TiCoMgZn [F-43m] by ML-r2SCAN -> mean atomic volume 14 A^3/atom